Surrogate-model predictions

{"formula": "cubic Nb (111) covered by hexagonal Mo2GaC (0001)", "xc": "estimated r2SCAN+rVV10", "separation work [J/m²]": 4.76}
{"formula": "Fm-3m Pb(111) on P-3m1 BaMg2Sb2(10-11)", "xc": "estimated r2SCAN+rVV10", "remark": "this method failed a lab check: work of separation", "separation work [J/m²]": 0.62}